# Learned estimates of DFT results for real and hypothetical materials

When LaMoN3 (space group R3c) is calculated with ML-DFT-r2SCAN, the mean lattice thermal conductivity with one isotope of each element at 300 K by the Boltzmann equation in r2SCAN is 6 W/(m K).

When BaSrCa2S4 (space group Imma) (at 300 K) is calculated with ML-r2SCAN+rVV10, the isotopically pure lattice thermal conductivity is 5 W/(m K).

We ran ML-r2SCAN+rVV10 on LiMg2Al6P3S7 (space group Pmm2) and found that its mean lattice thermal conductivity with one isotope of each element at 300 K by the Boltzmann equation in r2SCAN is 20 W/(m K).

We ran ML-r2SCAN+U on CoGa(BO3)2 (space group R-3) (at 300 K) and found that its isotopically pure lattice thermal conductivity is 31 W/(m K).

When CdMgSeTe (space group P-4m2) (at 300 K) is calculated with ML-r2SCAN+rVV10, the isotopically pure lattice thermal conductivity is 6 W/(m K).

When Fe3Ge13Mg2P16Sn (space group P1) (at 300 K) is calculated with ML-DFT-r2SCAN, the isotopically pure lattice thermal conductivity is 11 W/(m K).

We ran ML-DFT-r2SCAN on neodymium orthoantimonate (NdSbO4) (space group P-1) and found that its mean lattice thermal conductivity with one isotope of each element at 300 K by the Boltzmann equation in r2SCAN is 4 W/(m K).

We ran ML-DFT-r2SCAN on Na2AuB5O9 (space group P212121) (at 300 K) and found that its isotopically pure lattice thermal conductivity is 1.2 W/(m K).

When Al4AsP3 (space group Amm2) is calculated with ML-r2SCAN+rVV10, the mean lattice thermal conductivity with one isotope of each element at 300 K by the Boltzmann equation in r2SCAN is 53 W/(m K).

We ran ML-DFT-r2SCAN on NaPSn (space group P6_3mc) (temperature: 300) and found that its mean lattice thermal conductivity with one isotope of each element at 300 K by the Boltzmann equation in r2SCAN is 4 W/(m K).

When Ca6N2S3 (space group R-3c) (at 300 K) is calculated with ML-r2SCAN+rVV10, the isotopically pure lattice thermal conductivity is 4 W/(m K).

When GeSe3Th (space group P-31m) (at 300 K) is calculated with ML-r2SCAN+rVV10, the isotopically pure lattice thermal conductivity is 2.5 W/(m K).

We ran ML-DFT-r2SCAN on Al2MgP4Si (space group Cmcm) and found that its mean lattice thermal conductivity with one isotope of each element at 300 K by the Boltzmann equation in r2SCAN is 18 W/(m K).

We ran ML-DFT-r2SCAN on AsFrRb2 (space group Fm-3m) (temperature: 300) and found that its mean lattice thermal conductivity with one isotope of each element at 300 K by the Boltzmann equation in r2SCAN is 0.5 W/(m K).

We ran ML-r2SCAN+rVV10 on HoKTe2 (space group R-3m) and found that its mean lattice thermal conductivity with one isotope of each element at 300 K by the Boltzmann equation in r2SCAN is 3.1 W/(m K).

We ran ML-r2SCAN+rVV10 on ErInMo3S9 (space group P1) (temperature: 300) and found that its mean lattice thermal conductivity with one isotope of each element at 300 K by the Boltzmann equation in r2SCAN is 5 W/(m K).